PaMn6VI16 in P1 | ML-r2SCAN+U+rVV10 | effective mass of electrons 11.6 mₑ
β-Al1.5In0.5O3/β-Al1.25In0.5Ga0.25O3 on β-Ga2O3(010) | an ML model of a dielectric-dependent hybrid + spin-orbit coupling (remark: this method failed a lab check) | CBM of β-Al₁.₂₅In₀.₅Ga₀.₂₅O₃ relative to β-Al₁.₅In₀.₅O₃ -0.42 eV
Ti₁₁In₃ in Immm | ML-r2SCAN | free-carrier plasma frequency 1.45 eV
InGa3S4 in P3m1 | ML-r2SCAN+rVV10 | predicted E_g 1.68 eV
SnNi on amorphous ZrO2 | ML-r2SCAN (remark: a learned potential made the glass; this method failed a lab check) | Φ_m,eff 4.34 eV
As₂SeS₂ in P2₁/c, F_S center, in the growth that favours it most | ML-r2SCAN+rVV10 with HSE06 band edges (remark: further charges may be stable) | defect formation energy at mid-gap 0.98 eV
Hf3ZrN2 in Pm, (110) surface | ML-RPBE | ΔE_CO* (RPBE) -2.59 eV
SnAs2O7 in P-1, (110) surface, from the bulk band edges | ML-r2SCAN | ionization potential 9.52 eV
Ag24Y7AsO32 in R3, neutral O vacancy, O-rich | ML-r2SCAN | defect formation energy 0.41 eV
MnBr in P6₂22 | ML-HSE06+D3 | predicted E_g 2.77 eV
Al₄C₂SeO in I4̄, Ga_Al center | ML-r2SCAN with HSE06 band edges (remark: further charges may be stable) | (+/0) level relative to the valence band maximum 0.43 eV
SrPtAl4 in Pmma | ML-r2SCAN | shear modulus G 49 GPa
AgNbO3/PbTiO3 on La0.5Y0.5Ga0.5Sc0.5O3(001) | an ML model of a dielectric-dependent hybrid + spin-orbit coupling (remark: this method failed a lab check) | VBM of AgNbO₃ relative to PbTiO₃ -0.29 eV
amorphous Zr-Ni-N-W (22 at.% Ni, 13 at.% N and 3 at.% W, balance Zr) | ML-r2SCAN (remark: a learned potential made the glass; the modulus is about 15% above a fully relaxed glass's) | Young's modulus E 101 GPa
Zr₃Ti/HfO₂ | ML-r2SCAN (remark: a learned potential made the glass) | rigid work of separation 3.86 J/m2
amorphous Si-Na-Al-O (cation ratio Si:Na:Al = 48:39:13) | ML-r2SCAN+rVV10 (remark: a learned potential made the glass) | energy of formation -2.82 eV per atom
Sr4SBr6 in P42/nmc | ML-r2SCAN and r2SCAN+rVV10 | high-frequency dielectric constant 3.32
BiRu in P6₃/mmc, (101̄1) facet | ML-r2SCAN | E_vac − E_F 4.25 eV
Fm-3m Al(100) on Pmc21 ScAlN2(010) [wurtzite (10-10)] | ML-r2SCAN+rVV10 with HSE06 band edges (remark: this method failed a lab check) | barrier height Φ_Bn 1.56 eV
MgGeO₃ in C2/m, (101̄) facet | ML-r2SCAN | ionization potential 7.19 eV
Cu₃GdBa₂O₇ in P3̄m1 | ML-r2SCAN | E_f -2.01 eV per atom
BaMgGe in Pnma, (101) surface, from the bulk band edges | ML-HSE06 | ionization potential 2.18 eV
UMg₂Tl₂S₆ in C2/m, V_S⁰ center, S-rich | ML-r2SCAN+rVV10 | defect formation energy 2.17 eV
Fe₃Sc₆LaCa₂ in P4/mmm | ML-PBEsol | ρ(300 K) 66 uOhm cm
ordered ZnSi₀.₆Ge₀.₄O₃ in R3̄, Znᵢ center | ML-HSE06 (remark: further charges may be stable) | (+/0) level relative to the valence band maximum 4.45 eV
NbRh on 3C-SiC(001) | ML-r2SCAN | areal energy density of the interface 1.34 J/m2
La2Ga3GeTe3Ir in P1 | ML-r2SCAN | shear modulus G 31.5 GPa
CaWO₄(001) with a Tl(0001) overlayer | ML-r2SCAN+rVV10 (remark: this method failed a lab check) | work of separation 0.33 J/m2
In₆PtPd₅ in Cmmm, (201) facet | ML-r2SCAN | specific surface energy 0.95 J/m2
Ca3Mn2FeB12 in Pmma | ML-r2SCAN, quasi-harmonic to first order | mean linear thermal expansion coefficient at 300 K from r2SCAN 7.2 10⁻⁶/K
KOCN in R3m | ML-r2SCAN | E_f -1.06 eV per atom
CdNa₂I₄ in I4/mmm | ML-r2SCAN+rVV10 | effective mass (holes) 1.17 mₑ